At the ML-r²SCAN level, a-SiO2/a-HfO2 (oxide layer: 75% Be + 25% Li) (remark: a learned potential made the glass; this method failed a lab check; the HfO2 is largely crystalline) shows a V_th shift of -0.226 V.